Estimates, from a fitted model

# ML-estimated volume per atom V₀ [Å³ per atom]
Cu₉Mg₃Nd₂As₇ = 16.85
Ba2DyGeN6 (Fm-3m) = 16.38
NiLuO₂ = 12.51
Ti0.95O0.05 = 16.74
ZrYb₂Rb₄O₇ = 17.38
BaLiTeF = 24.3
Zn₃Na₃P₆N₁₃ = 10.83
Ta₄SiS₄ = 18.51